Neither calculated nor measured, every value below is a machine-learned model's estimate of what the named method would find. Some random noise has been added.

In ML-estimated r²SCAN, the impurity-modified work of separation associated with an overlayer of Al(001) on β-gallia-type Ga$_2$O$_3$(010) with H at 9.5 atoms per nm² at the buried interface (remark: not checked against measurements) is 1.1 J m⁻².
System: a film of Au(001) on ZrSiO$_4$(101) with 0.91 ML of H at the interface (remark: not checked against measurements); functional: ML-estimated r²SCAN; relaxed separation work (lower of the values for leaving the impurity on the film or on the substrate): 0.12 J m⁻².
Entry for Co(0001) deposited over a sheet density of 1.3e15 H atoms per cm² on Ta-terminated tungsten carbide-type TaN(10$\bar{1}$1) (remark: not checked against measurements): ML-estimated r²SCAN relaxed separation work (lower of the values for leaving the impurity on the film or on the substrate) = 3.1 J m⁻².
If ML-estimated r²SCAN is used for a layer of Ba(110) on a substrate of TaN-terminated Ta$_2$N(10$\bar{1}$1) with B at a dose of 7.1e14 cm^-2 sandwiched between them (remark: not checked against measurements), the resulting relaxed work of separation is 1.68 J m⁻².
At the ML-estimated r²SCAN level, the interfacial work of separation (both surfaces relaxed, impurity retained by the one that binds it more strongly) for the interface between Cu(111) and β-gallia-type Ga$_2$O$_3$(100) containing 9.5e14 atoms/cm² of H (remark: not checked against measurements) is 0.2 J m⁻².
We report the ML-estimated r2SCAN+rVV10 relaxed separation work (lower of the values for leaving the impurity on the film or on the substrate) for the Sn(100)/Ta$_2$O$_5$(100) stack with 6.6 atoms of Si per square nanometre between the layers (remark: this method failed a lab check: a work of adhesion's change between two substrates) as 0.9 J m⁻².
